Compound & Symmetry & Functional & Highest phonon frequency [cm-1] \\
\hline
Sr$_{4}$SbAsO & I4mm, tetragonal & ML-r2SCAN & 399 \\
GeP$_{2}$ & Pa-3, cubic & ML-r2SCAN & 396 \\